Machine-learning estimates for possibly hypothetical materials (not first-principles results).

We ran ML-r2SCAN+rVV10 on CsNdHgS3 (cesium neodymium mercury sulfide) in Cmcm and found that its vibrational free energy F_vib at T = 298 K is -44 meV/atom.

We ran ML-r2SCAN+rVV10 on Nb3Se4(10-10) covered by lutetium orthovanadate (100) and found that its d_min (film–substrate) is 2.1 angstrom.

We ran ML-DFT (r2SCAN) on CaYZnSbTe2 in R-3m and found that its electronic polarizability volume is 33 Å³ per formula unit.

We ran ML-DFT (r2SCAN) on RuMn4Cu intermetallic in P4/mmm and found that its spontaneous magnetization is 0.01 T.